Properties predicted by machine learning for possibly hypothetical materials (not simulated directly)

formula & symmetry & functional & remark & highest phonon wavenumber at q = 0 (without LO–TO splitting) [1/cm] \\
\hline
Cl9 N1 W2 & P21/c, #14 & ML-r²SCAN+rVV10 & without LO-TO splitting & 863 \\